Approximate values from a learned model for materials that may not exist (not simulated directly):

tetragonal C6H8FNO2 in P41, #76 was studied in ML-r2SCAN+rVV10, where its electron band mass equals 6.3 mₑ.
Within ML-r2SCAN meta-GGA, triclinic CsNbF6 in P-1, #2 is found to have an electron band mass of 32 mₑ.
Within ML-r2SCAN meta-GGA, orthorhombic Lu2ZnS4 in Cmmm, #65 is found to have an electron band mass of 0.39 mₑ.
monoclinic CuInHfTe2S in Pm, #6 was studied in ML-r2SCAN meta-GGA, where its electron band mass equals 0.51 mₑ.
Within ML-r2SCAN meta-GGA, tetragonal Ba2Ag2TeOF2 in P4mm, #99 is found to have an electron band mass of 0.35 mₑ.
Within ML-r2SCAN+U+rVV10, tetragonal Rb8Ni4H5F15 in P-4m2, #115 is found to have an electron band mass of 14.4 mₑ.
BiPS3 in Pnma was studied in ML-r2SCAN+rVV10, where its electron band mass equals 0.40 mₑ.
Within ML-r2SCAN+rVV10, triclinic P22H28K2O14 in P-1, #2 is found to have an electron band mass of 4.1 mₑ.
Within ML-r2SCAN+rVV10, Cs2IrBr2F4 in I4/mmm is found to have an electron band mass of 22.6 mₑ.
Within ML-r2SCAN+rVV10, tetragonal Cu8TeS3Br12 in P4/mbm, #127 is found to have an electron band mass of 2.07 mₑ.
Within ML-r2SCAN meta-GGA, monoclinic Ca2Ag3TaSe6 in C2/m, #12 is found to have an electron band mass of 0.72 mₑ.
Within ML-r2SCAN+rVV10, Cs3Bi2ScTe6 in P-1 is found to have an electron band mass of 0.78 mₑ.
monoclinic K3PuF6 in P21/c, #14 was studied in ML-r2SCAN+U, where its electron band mass equals 22.8 mₑ.
monoclinic RbUI4Br2 in C2, #5 was studied in ML-r2SCAN+U, where its electron band mass equals 9.4 mₑ.
triclinic Mn2CoSnS4 in P-1, #2 was studied in ML-r2SCAN meta-GGA, where its electron band mass equals 1.96 mₑ.
Within ML-r2SCAN+rVV10, rhombohedral SrPt4P6 in R-3, #148 is found to have an electron band mass of 0.39 mₑ.
Within ML-r2SCAN+rVV10, monoclinic C15K18Cl2O in C2, #5 is found to have an electron band mass of 1.29 mₑ.
Within ML-r2SCAN+rVV10, rhombohedral MgHgCl4 in R-3m, #166 is found to have an electron band mass of 0.51 mₑ.
Within ML-r2SCAN+rVV10, KLi(NH2)2 in Pnma is found to have an electron band mass of 0.48 mₑ.
Within ML-r2SCAN meta-GGA, CaTaNF4 in C2/c is found to have an electron band mass of 3.3 mₑ.
orthorhombic Rb3K2CoF9 in Cmmm, #65 was studied in ML-r2SCAN meta-GGA, where its electron band mass equals 27.2 mₑ.
tetragonal Cs2AuICl6 in I4/mmm, #139 was studied in ML-r2SCAN+rVV10, where its electron band mass equals 0.39 mₑ.
Within ML-r2SCAN meta-GGA, Cu2AsVO7 in Cm is found to have an electron band mass of 7.1 mₑ.
triclinic BaCr2Pb6F20 in P-1, #2 was studied in ML-r2SCAN+U, where its electron band mass equals 6.2 mₑ.